compound; symmetry; system; theory; remark; result
TlAg31S16; Imm2; Tl on S's site; ML-r²SCAN+rVV10 with HSE06 band edges; further charges may be stable; charge-state transition level (+/0) referenced to the VBM 1.07 eV
Mg2HgTe3; #9; -; ML-r²SCAN+rVV10; -; average LTC at 300 K excluding isotope scattering, from r2SCAN Boltzmann transport calculations 1.18 W m-1 K-1
Ge3P4; #121; -; ML-r²SCAN+rVV10; -; G 45.9 GPa
Sr3Fe21CuPt20; #62; (210)-oriented surface; ML-r2SCAN; -; work function Φ 4.04 eV
a-NiIn (atomic ratio Ni:In = 88:12); -; -; ML-r2SCAN; a learned potential made the glass; formation energy E_f 0.10 eV per atom
Ta3N4; #38; (111)-oriented surface; an ML model of the study of adsorption in HSE06+D4 (starting from r²SCAN's structures); -; HSE06-D4 Ead of H -1.24 eV
Tl2VF6; #71; -; ML-r²SCAN+U; -; formation energy per atom -2.61 eV per atom
crystalline Mo3Zr/a-Al2O3 gate stack; -; -; ML-r2SCAN; "a learned potential made the glass; this method failed a lab check"; gate electrode EWF 3.95 eV
P212121 KAs(001) on P63/mmc MoTe2(0001); -; -; ML-r²SCAN+rVV10 with HSE06 band edges; -; barrier height for holes going from the film to the substrate 0.88 eV
MgCd2ZnSe4; I-4; V on Mg's site; ML-HSE06; further charges may be stable; charge-state transition level (+/0) referenced to the VBM 1.50 eV
TaPt3 contact to Ge(110); -; -; ML-r2SCAN; -; interfacial energy 0.74 J/m²
Zn4Te3O; #25; -; ML-r²SCAN+rVV10; -; incompressibility 59 GPa
MgNiGe3O8; #173; (21-31)-oriented surface; ML-r2SCAN; -; specific surface energy 1.27 J/m²
Sc3NbO4; Cmmm; -; ML-r2SCAN; -; formation energy per atom -3.05 eV per atom
interface between Co(0001) and SiO2(0001) (quartz type); -; -; ML-r²SCAN+rVV10 with HSE06 band edges; -; barrier height ΦBn 2.85 eV
CrTaN; P4/nmm; -; ML-r2SCAN; -; G 186 GPa